ML-r²SCAN gives non-crystalline Si$_{0.83}$Mg$_{0.13}$Ti$_{0.04}$O$_{0.935}$N$_{0.623}$ (remark: a learned potential made the glass) a formation energy of -2.1 eV/atom.
ML-r2SCAN on a learned potential's paths predicts that interstitial antimony diffusion in magnesium indium antimonide (MgInSb) (space group Ibam) (path: the easiest) has a migration barrier of 0.3 eV.
ML-r²SCAN predicts that the (011) surface of Zr2GaGeC (space group Pnma) has a work function of 3.8 eV.
ML-r2SCAN+rVV10 predicts that Ra$_6$N$_2$Te$_3$ (space group R$\bar{3}$c) has a formation energy of -1.4 eV/atom.
an ML model of a learned potential gives amorphous Al75Si12Mg10Ti3 oxide a density of 2.8 g/cm³.
ML-r²SCAN gives Sr$_6$Pb$_{12}$(OH)$_4$S$_{15}$I$_2$ (space group C2/m) an electronic permittivity by r2SCAN of 7.2.
ML-r²SCAN gives LaTa on amorphous HfO2 (remark: a learned potential made the glass) a unrelaxed work of separation of 2.8 J/m².
ML-r2SCAN+rVV10 predicts that bilayer AlSiSe3 (remark: this method failed a lab check) has a work of separation of 0.25 J/m².
ML-r²SCAN predicts that CaSr2Ti2O7 (space group I4/mmm) has an estimated band gap of 2.3 eV.
ML-r²SCAN gives Na2Li4Mg3In3P7 (space group P21) a formation energy of -0.7 eV/atom.
ML-HSE predicts that the (10$\bar{1}$) facet of potassium thorium selenide (K$_2$ThSe$_3$) (space group C2/m) (from the bulk band edges) has an ionization potential of 5.5 eV.
ML-r²SCAN gives ZnC$_4$N$_4$·2H$_2$O (space group C2/c) an estimated band gap of 5.4 eV.